Surrogate-model predictions

When orthorhombic NbB(001) on a hexagonal Cd(10-10) substrate is calculated with surrogate r²SCAN+rVV10, the work of separation is 2.31 J/m^2. We ran surrogate r²SCAN+rVV10 on tetragonal NbP(001) on a monoclinic B4C(010) substrate (remark: this method failed a lab check: work of separation) and found that its work of separation is 4.48 J/m^2. We ran surrogate r²SCAN+rVV10 on the Ag(001)/BaWO4(101) (scheelite structure) interface (remark: this method failed a lab check: a work of adhesion's change between two substrates) and found that its work of separation is 0.49 J/m^2. We ran surrogate r²SCAN+rVV10 on Im-3m Ta(100) on Pm-3m TbMg(110) and found that its work of separation is 2.51 J/m^2.